Source of all values: a machine-learned model estimating the named method's output, not calculations or measurements. Some random noise has been added.

The estimated HSE06 value of the Eb for neutral defects (energy cost of separating the pair) for Pd on In's site next to interstitial Au in CuAu-I ordered InGaAs2 (P-4m2, an ordered alloy) is about 0.7 eV.
For H replacing S adjacent to P replacing S in 2H-moly disulfide (P63/mmc), the binding energy Eb (neutral defects, positive means attraction) at the estimated HSE06 level of theory is 0.29 eV.
We consider a single fluorine adatom and the molybdenum adatom in adjacent positions in the single-layer MoTe$_{2}$ lattice (remark: all defects neutral), for which the estimated HSE06 pair binding energy is 1.6 eV.
Question: For a Br–Au defect pair (Br(O)–Auᵢ) in α-tin monoxide (P4/nmm), what is the binding energy E_b (positive means attraction) for neutral defects in estimated HSE06? Answer: -0.3 eV.
We report the estimated HSE06 binding energy (positive if bound) for neutral pair from neutral constituents for a Ta dopant on a Cu site paired with the Mo interstitial in copper oxide Cu2O (Pn-3m) as 1.74 eV.
The estimated HSE06 functional places the association energy (positive means attraction) for neutral defects for a B interstitial defect paired with a Cl interstitial defect (B<sub>i</sub>–Cl<sub>i</sub>) in cassiterite (SnO<sub>2</sub>) at about 3.3 eV.
For the binding energy (positive if they attract) (between neutral defects) for fluorine substituting for oxygen next to an interstitial manganese atom in anatase (titania), the estimated HSE06 value is -0.6 eV.
Modelling a complex of a Br substitutional on As and a Re substitutional on Ga in CuAu-I ordered In0.5Ga0.5As (P-4m2, alloy with ordered site occupancy) with estimated HSE06, one finds that the association energy (neutral defects, positive = bound) is about 0.01 eV.
Q: What is the estimated HSE06 binding energy (positive if they attract) (between neutral defects) for Ga on Cd's site next to interstitial Au in zinc-blende CdTe (F-43m)? A: 0.5 eV.
Using estimated HSE06, we find that the binding energy of the complex (isolated defects minus complex) for neutral pair from neutral constituents for a scandium dopant on a copper site paired with a niobium dopant on a copper site in cuprite (Cu2O) is about 1.43 eV.
For reference, the estimated HSE06 binding energy Eb (neutral defects, positive means attraction) for interstitial C complexed with interstitial Sc (C_i–Sc_i) in zinc-blende gallium arsenide (F-43m) is 2.7 eV.
For a system consisting of cobalt in an interstitial position next to vanadium in an interstitial position in hafnon (HfSiO4), the estimated HSE06 E_bind (positive means attraction) for neutral pair from neutral constituents is 1.1 eV.
